Neural-network predictions

crystal & symmetry & system & method & remark & result \\
\hline
Pb$_{0.5}$Sr$_{0.5}$TiO$_3$–Na$_{0.5}$Ag$_{0.5}$Nb$_{0.25}$Sb$_{0.75}$O$_3$ heterointerface on La$_{0.5}$Bi$_{0.5}$LuO$_3$(001) & - & - & an ML model of a dielectric-dependent hybrid with spin–orbit coupling & this method failed a lab check & valence band offset ΔE$_v$ (positive if lower in Na$_{0.5}$Ag$_{0.5}$Nb$_{0.25}$Sb$_{0.75}$O$_3$) 0.61 eV \\
cadmium sulfide (CdS) & #216 & (100) facet, from the bulk band edges & ML-DFT-HSE06 & - & ionization potential (IP) 6.18 eV \\
KPaSb2P6O22 & Cmmm & (100) surface & ML-DFT-r2SCAN & - & ionization potential (IP) 7.36 eV \\
Gd$_5$Al(BO$_3$)$_6$(10$\bar{1}$4) & #147 & - & ML-DFT-r2SCAN & - & ionization potential (IP) 6.45 eV \\
a-SiO$_2$–Pd$_3$Ti interface & - & - & ML-DFT-r2SCAN & a learned potential made the glass; this method failed a lab check & WF_eff 4.35 eV \\
Hf$_6$C$_2$P$_3$ & #162 & - & ML-DFT-r2SCAN & - & modulus of elasticity in shear 111 GPa \\
rubidium tantalate (RbTaO$_3$) & #12 & W at the Ta position (W$_{Ta}$) & ML-DD-RSH-CAM & further charges may be stable & (+/0) donor level above the valence band 4.67 eV \\
Mg$_2$Sn$_2$As$_3$P & #5 & S at the Mg position (S$_{Mg}$), growth conditions giving the lowest defect formation energy & ML-r²SCAN+rVV10 with HSE06 band edges & further charges may be stable & formation energy ΔE$_f$ with the Fermi level at the center of the bandgap 2.99 eV \\
KAu$_3$In$_4$(110) & #123 & - & ML-DFT-r2SCAN & - & WF 3.57 eV \\
C$_{14}$H$_8$N$_2$(001) & #14 & - & ML-DFT-r2SCAN & - & ionization potential (IP) 5.46 eV \\
LiMgCdSnSb3 & P21/c & (001) surface & ML-DFT-r2SCAN & - & ionization potential (IP) 4.42 eV \\
Ca2Pt2In3 & C2/m & (001) surface & ML-DFT-r2SCAN & - & surface energy γ 0.93 J/m^2 \\
NbCd$_2$Fe$_3$Mo$_3$O$_{18}$ & #11 & - & ML-r²SCAN+U & - & B$_0$ 80 GPa \\
Ca$_3$SeS$_2$ & #164 & As at the S position (As$_{S}$), growth conditions giving the lowest defect formation energy & ML-r²SCAN with HSE06 band edges & further charges may be stable & formation energy ΔE$_f$ with the Fermi level at the center of the bandgap 0.58 eV \\
two-layer MgTl$_2$Se$_4$ & - & - & ML-r²SCAN+rVV10 & this method failed a lab check & work of separation 0.275 J/m^2 \\
calcite-type CaCO$_3$(10$\bar{1}$4) with a CuPd(110) overlayer & - & - & ML-r²SCAN+rVV10 & this method failed a lab check & work of separation 0.72 J/m^2 \\